Q: What does ML-r2SCAN+rVV10 give for the Ni2Si(001)/Rb2Te(111) interface?
A: The interfacial dipole is 3.12 eV.

Task: estimate the ML-r2SCAN+rVV10 result for the CaTiO3(001)/Li2AgSb(110) interface.
Answer: interfacial dipole -0.74 eV

Task: estimate the ML-r2SCAN+rVV10 result for the MgSe2(110)/cubic LaAlO3(110) interface.
Answer: interfacial dipole 0.81 eV

Q: What does ML-r2SCAN+rVV10 give for P4/mmm NbIr(110) on I-42d AgInSe2(101)?
A: The interfacial dipole is -0.58 eV.

Q: What does ML-r2SCAN+rVV10 give for P63mc MgTe(10-10) on I-42m Ag2BaGeS4(100)?
A: The interfacial dipole is 0.31 eV.

Q: What does ML-r2SCAN+rVV10 give for the PbTe(100)/BiSe2(100) interface?
A: The interfacial dipole is -0.38 eV.

Task: estimate the ML-r2SCAN+rVV10 result for the NbAs(103)/Cu2CdSiTe4(110) interface.
Answer: interfacial dipole 0.16 eV

Q: What does ML-r2SCAN+rVV10 give for the RhTe(10-10)/AlN(11-20) interface?
A: The interfacial dipole is 0.30 eV.

Q: What does ML-r2SCAN+rVV10 give for the CuBSe2(101)/trigonal SiO2(10-10) interface, lattice match 2?
A: The interfacial dipole is -1.71 eV.

Task: estimate the ML-r2SCAN+rVV10 result for the Ta3Al2C(100)/SeO2(100) interface.
Answer: interfacial dipole -2.13 eV

Task: estimate the ML-r2SCAN+rVV10 result for the Ti2AlN(0001)/LaN(100) interface.
Answer: interfacial dipole 2.66 eV

Task: estimate the ML-r2SCAN+rVV10 result for the MgWO4(010)/hexagonal MoTe2(0001) interface.
Answer: interfacial dipole 0.12 eV

Task: estimate the ML-r2SCAN+rVV10 result for the YMg(110)/AgAlTe2(103) interface.
Answer: interfacial dipole -0.74 eV

Q: What does ML-r2SCAN+rVV10 give for the B6O(01-12)/tetragonal HfO2(100) interface?
A: The interfacial dipole is 1.93 eV.

Task: estimate the ML-r2SCAN+rVV10 result for Fm-3m NaCl(100) on R32 Ga7Te10(01-12).
Answer: interfacial dipole -1.21 eV

Task: estimate the ML-r2SCAN+rVV10 result for the PbZrO3(001)/Tl2PtCl6(110) interface.
Answer: interfacial dipole -0.54 eV